Neither calculated nor measured, every value below is a machine-learned model's estimate of what the named method would find. Some random noise has been added.

The estimated HSE06 hybrid DFT number for the complex binding energy (energy released on pairing) for neutral defects of the Ta_Si-Cr_Si complex in diamond cubic Si (Fd-3m, no. 227) is 2.67 eV.
Note on an interstitial chromium atom attached to a monovacancy with two Te substituted in its first shell in diamond cubic Si (remark: all defects neutral): incremental interstitial binding energy with estimated HSE06 hybrid DFT is 1.5 eV.
Result for the (In_Si + Feᵢ) complex in zinc blende Si₀.₅Ge₀.₅ (#216, long-range-ordered alloy), estimated HSE06 hybrid DFT level, E_bind for neutral defects (> 0 is attractive): 1.4 eV.
Turning to Cd on Si's site next to interstitial Sc in diamond cubic Si (Fd-3m), the estimated HSE06 hybrid DFT E_bind (positive = bound) for neutral defects amounts to 2.3 eV.
Estimated interstitial-to-cluster binding energy for the defect in diamond cubic Si (Fd-3m) made by adding a single nitrogen interstitial to the vacancy-centred SV cluster (remark: all defects neutral) (estimated HSE06 hybrid DFT): 3.9 eV.
If you need the binding energy (neutral pair from neutral constituents, > 0 is attractive) for the (Cl_Ge–Pd_Ge) defect complex in diamond-cubic germanium (Fd-3m, cubic), estimated HSE06 hybrid DFT gives about 1.7 eV.
If estimated HSE06 hybrid DFT is used for the defect in diamond cubic Si (Fd3̄m, No. 227) made by adding a single vanadium interstitial to a vacancy decorated with four Sn on adjacent substitutional sites (remark: all defects neutral), the resulting interstitial-to-cluster binding energy is about 1.83 eV.
For a pair made of vanadium on the Ge site and Ga on the Si site in zincblende SiGe (compositionally ordered alloy), the E_bind (neutral defects, energy released on pairing) at the estimated HSE06 hybrid DFT level of theory is about 1.03 eV.
Note that the estimated HSE06 hybrid DFT pair binding energy (positive if bound) for neutral defects for a vanadium dopant on a Si site adjacent to an O dopant on a Ge site in zinc-blende SiGe (atomically ordered alloy) is 2.28 eV.
With exchange and correlation described by estimated HSE06 hybrid DFT, the binding energy Eb (neutral defects, positive means attraction) for a boron–sodium defect pair (B(i)–Na(i)) in zinc-blende Si0.5Ge0.5 (chemically ordered alloy) is about 1.5 eV.
